Task: estimate the ML-DFT-r2SCAN result for CaSn(VO4)2 (space group I-4m2, tetragonal) (at 300 kelvin).
Answer: CV 2.39 MJ/(m³ K)

Task: estimate the ML-r2SCAN+rVV10 result for LaCoS3 (space group Pnma) (at 300 K).
Answer: CV 2.03 MJ/(m³ K)

Q: What does ML-DFT-r2SCAN give for Ba7SrGa32O56 (space group C2) (at 300 K)?
A: The CV is 2.30 MJ/(m³ K).

Task: estimate the ML-r2SCAN+rVV10 result for the lithium tin phosphide LiSnP (space group P63mc, hexagonal) (at 300 kelvin).
Answer: CV 1.74 MJ/(m³ K)

Task: estimate the ML-r2SCAN+rVV10 result for the manganese gallium sulfide MnGa2S4 (space group I-42m, tetragonal) (at 300 kelvin).
Answer: CV 1.73 MJ/(m³ K)

Task: estimate the ML-r2SCAN+U result for the chromium tantalum oxide CrTa2O6 (space group C2/c, monoclinic) (at 300 kelvin).
Answer: CV 2.52 MJ/(m³ K)

Task: estimate the ML-r2SCAN+rVV10 result for the lead copper uranium sulfide Pb2CuUS5 (space group I4122, tetragonal) (at 300 kelvin).
Answer: CV 1.63 MJ/(m³ K)

Task: estimate the ML-r2SCAN+U result for HfTiO4 (space group Pmma) (at 300 K).
Answer: CV 2.77 MJ/(m³ K)

Q: What does ML-r2SCAN+U give for TlInMo3O8 (space group P3m1) (at 300 K)?
A: The CV is 2.23 MJ/(m³ K).

Task: estimate the ML-r2SCAN+rVV10 result for the lead calcium oxide Pb3CaO4 (space group Cmmm, orthorhombic) (at 300 kelvin).
Answer: CV 2.09 MJ/(m³ K)

Task: estimate the ML-DFT-r2SCAN result for the potassium calcium sulfide K2CaS2 (space group Cm, monoclinic) (at 300 kelvin).
Answer: CV 1.24 MJ/(m³ K)

Q: What does ML-DFT-r2SCAN give for Ag2CuSeO4 (space group P-1, triclinic) (at 300 kelvin)?
A: The CV is 2.42 MJ/(m³ K).